# Learned estimates of DFT results for real and hypothetical materials (not simulated directly)

Within ML-r2SCAN+rVV10, P63/mmc Ti2AlC(0001) on P63mc PbI2(0001) is found to have a shortest distance across of 2.71 Å.